- Ca3Hf2O7 in No. 63: ML-r2SCAN effective mass of holes 2.4 mₑ
- Ni14PtV in No. 123: ML-r2SCAN estimated electronic band gap 0.0 eV
- Pt7Si2Y in No. 139: ML-r2SCAN (remark: without LO-TO splitting) highest phonon wavenumber at q = 0 (without LO–TO splitting) 378 cm-1
- AcAs2PSrTe3 in No. 189, V_P center, defect formation energy minimized over growth conditions: ML-r2SCAN+rVV10 with HSE06 band edges (remark: further charges may be stable) formation energy (EF = Eg/2) 1.2 eV
- CdGeHfO5 in No. 15: ML-r2SCAN static k value 24
- amorphous Al62Si30Sc8 oxide: ML-r2SCAN (remark: a learned potential made the glass) estimated energy gap including band tails 4.3 eV
- C14H13I2NO3 in P-1: ML-HSE06 estimated electronic band gap 3.5 eV
- Bi3Ge3S3Se9Y in No. 161: ML-r2SCAN+rVV10 (remark: without LO-TO splitting) highest phonon wavenumber at q = 0 (without LO–TO splitting) 351 cm-1
- Ga2GeS in No. 122, Ge_S center: ML-r2SCAN with HSE06 band edges (remark: further charges may be stable) acceptor level (0/-) above Ev 0.3 eV
- Cl4Rb2S(103) slab in No. 139: ML-r2SCAN+rVV10 E_surf 0.2 J m⁻²
- CsK2O8TbV2 in No. 164: ML-r2SCAN shear modulus 28 GPa
- Au2LaZn5 in No. 160: ML-r2SCAN formation energy -0.4 eV per atom
- GaNb8O32Y7 in No. 1: ML-r2SCANh formation energy -3.4 eV per atom
- R-3 MgTiO3(0001) on R-3m YOF(0001): ML-r2SCAN+rVV10 with HSE06 band edges band offset VBM(MgTiO3) − VBM(YOF) 0.4 eV
- interface of Pb0.5Sr0.5TiO3 with PbTi0.5Sn0.5O3 on SrTiO3(001): an ML model of a dielectric-dependent hybrid with spin–orbit coupling (remark: this method failed a lab check) band offset CBM(PbSn0.5Ti0.5O3) − CBM(Sr0.5Pb0.5TiO3) 0.4 eV
- CaNi3O24Sr4Te4 in No. 5: ML-HSE06 estimated electronic band gap 2.7 eV
- SiTePH5CO8 in No. 2: ML-r2SCAN+rVV10 effective mass of holes 5 mₑ
- Al2Sr(110) slab in No. 74: ML-r2SCAN E_vac − EF 3.0 eV
- interface of β-Ga1.25Al0.75O3 with β-Al0.25In0.5Ga1.25O3 on β-Al0.25Ga1.75O3(010): an ML model of a dielectric-dependent hybrid with spin–orbit coupling (remark: this method failed a lab check) band offset VBM(β-Al0.75Ga1.25O3) − VBM(β-Al0.25In0.5Ga1.25O3) -0.1 eV
- interface of Al0.625Ga0.375As0.1875P0.8125 with Ga0.0625Al0.9375P on GaAs(110): ML-HSE06 with spin–orbit coupling (remark: this method failed a lab check) band offset CBM(Al0.9375Ga0.0625P) − CBM(Al0.625Ga0.375As0.1875P0.8125) -0.2 eV
- γ-Ca2GeO4(100)/rhombohedral KLuS2(10-14) interface: ML-r2SCAN+rVV10 (remark: this method failed a lab check) work of separation W_sep 0.9 J m⁻²
- BeC3W2Zn in No. 164: ML-r2SCAN electrical resistivity at 300 K 40 micro-ohm cm
- Ba4O15Sn5Sr in No. 166: ML-HSE06 high-frequency dielectric constant 4.0
- YZn3 on 3C-SiC(110): ML-r2SCAN interface energy E_int 2.0 J m⁻²